Surrogate-model predictions

{"formula": "Pnma CaSnO3(010) on R-3m NaHoS2(10-14)", "xc": "surrogate r2SCAN+rVV10", "work of interfacial separation [J/m^2]": 1.72}
{"formula": "film of Pa-3 copper disulfide (110) on Fm-3m potassium hydride (100)", "xc": "surrogate r2SCAN+rVV10", "remark": "this method failed a lab check: work of separation", "work of interfacial separation [J/m^2]": 0.94}
{"formula": "film of Pm-3m Ti3AlC (100) on I4_1md niobium phosphide (101)", "xc": "surrogate r2SCAN+rVV10", "work of interfacial separation [J/m^2]": 3.43}
{"formula": "film of Fm-3m lutetium monosulfide (100) on I-42d copper gallium sulfide (110)", "xc": "surrogate r2SCAN+rVV10", "remark": "this method failed a lab check: work of separation", "work of interfacial separation [J/m^2]": 1.3}
{"formula": "film of Pmmn Ag3Sn (001) on Pm-3m FeNi3 (100)", "xc": "surrogate r2SCAN+rVV10", "work of interfacial separation [J/m^2]": 2.92}
{"formula": "film of I4/mmm NbPd3 (001) on Pm-3m NdCd (110)", "xc": "surrogate r2SCAN+rVV10", "work of interfacial separation [J/m^2]": 3.1}
{"formula": "Im-3m Cr(110) on Cmcm BaPd(010)", "xc": "surrogate r2SCAN+rVV10", "work of interfacial separation [J/m^2]": 1.82}
{"formula": "film of I-42d CaGeN2 (110) on R-3m Ba2NF (01-12)", "xc": "surrogate r2SCAN+rVV10", "work of interfacial separation [J/m^2]": 0.81}
{"formula": "film of P4/mmm MnIr (110) on P6_3/mmc YCuO2 (10-10)", "xc": "surrogate r2SCAN+rVV10", "remark": "this method failed a lab check: work of separation", "work of interfacial separation [J/m^2]": 2}
{"formula": "film of Pm-3m Ti3AlC (111) on R-3 calcium hexafluoroplatinate (01-12)", "xc": "surrogate r2SCAN+rVV10", "remark": "this method failed a lab check: work of separation", "work of interfacial separation [J/m^2]": 4.8}
{"formula": "Fm-3m ThN(100) on P-6m2 InSe(0001)", "xc": "surrogate r2SCAN+rVV10", "remark": "this method failed a lab check: work of separation", "work of interfacial separation [J/m^2]": 1.29}
{"formula": "film of Fd-3m germanium (110) on P-3m1 CaMg2Bi2 (0001)", "xc": "surrogate r2SCAN+rVV10", "work of interfacial separation [J/m^2]": 0.95}
{"formula": "I41/a BaWO4(101) on I4/mmm RbAgO(110)", "xc": "surrogate r2SCAN+rVV10", "work of interfacial separation [J/m^2]": 0.76}
{"formula": "film of Pm-3m SrTl (110) on I4/mcm pentatungsten trisilicide (110)", "xc": "surrogate r2SCAN+rVV10", "work of interfacial separation [J/m^2]": 2.16}
{"formula": "film of P6_3/mmc Ta3AlC2 (0001) on P6_3/mmc thallium (0001)", "xc": "surrogate r2SCAN+rVV10", "work of interfacial separation [J/m^2]": 2.39}
{"formula": "film of Fm-3m PaAs (100) on R-3m PdCoO2 (01-12)", "xc": "surrogate r2SCAN+rVV10", "work of interfacial separation [J/m^2]": 2.73}
{"formula": "film of P4mm barium titanate (100) on P4_2/mnm manganese(II) fluoride (100)", "xc": "surrogate r2SCAN+rVV10", "work of interfacial separation [J/m^2]": 0.85}
{"formula": "film of Pm-3n trichromium silicide (110) on R-3m RbHoSe2 (10-14)", "xc": "surrogate r2SCAN+rVV10", "remark": "this method failed a lab check: work of separation", "work of interfacial separation [J/m^2]": 1.6}
{"formula": "film of Fm-3m yttrium phosphide (100) on Fd-3m cobalt aluminate (100)", "xc": "surrogate r2SCAN+rVV10", "remark": "this method failed a lab check: work of separation", "work of interfacial separation [J/m^2]": 1.99}
{"formula": "film of R-3c Al6Ge5 (10-11) on Pbcm CaNb2O4 (010)", "xc": "surrogate r2SCAN+rVV10", "work of interfacial separation [J/m^2]": 1.23}
{"formula": "film of Pm-3m ErMg (100) on F-43m beryllium selenide (110)", "xc": "surrogate r2SCAN+rVV10", "remark": "this method failed a lab check: work of separation", "work of interfacial separation [J/m^2]": 1.46}
{"formula": "film of I4/mmm titanium hydride (101) on Fm-3m titanium carbide (100)", "xc": "surrogate r2SCAN+rVV10", "work of interfacial separation [J/m^2]": 2.24}
{"formula": "film of P6_3/mmc AuSn (0001) on C2/m niobium ditelluride (10-1)", "xc": "surrogate r2SCAN+rVV10", "work of interfacial separation [J/m^2]": 0.74}
{"formula": "scandium (0001) in contact with titanium monoboride (101)", "xc": "surrogate r2SCAN+rVV10", "remark": "this method has passed no lab check, and failed one on pairs that react", "work of separation (WoS) [J/m^2]": 3.9}
{"formula": "film of Immm CsS (011) on I-42d zinc tin arsenide (110)", "xc": "surrogate r2SCAN+rVV10", "work of interfacial separation [J/m^2]": 0.39}
{"formula": "film of Pm-3m nickel monoaluminide (110) on P6_3/mmc Mo2GaC (0001)", "xc": "surrogate r2SCAN+rVV10", "work of interfacial separation [J/m^2]": 4.51}
{"formula": "Au(001) on Ti-ended Ti3SiC2(0001) (312 MAX structure)", "xc": "surrogate r2SCAN+rVV10", "remark": "this method has passed no lab check, and failed one on pairs that react", "work of separation (WoS) [J/m^2]": 4.57}
{"formula": "P-3m1 Ta2C(0001) on Pm-3m LaZn(110)", "xc": "surrogate r2SCAN+rVV10", "work of interfacial separation [J/m^2]": 3.09}
{"formula": "R-3c InF3(01-12) on I4/mcm Ba3SiO5(110)", "xc": "surrogate r2SCAN+rVV10", "work of interfacial separation [J/m^2]": 2.14}
{"formula": "P42/nmc HfO2(001) on I4/mcm TlInTe2(110)", "xc": "surrogate r2SCAN+rVV10", "work of interfacial separation [J/m^2]": 0.5}
{"formula": "film of Pm-3m SmRh (100) on I4/mcm Cr5B3 (112)", "xc": "surrogate r2SCAN+rVV10", "work of interfacial separation [J/m^2]": 4.69}
{"formula": "Fd-3m C(111) on Pa-3 RuTe2(111)", "xc": "surrogate r2SCAN+rVV10", "work of interfacial separation [J/m^2]": 2.15}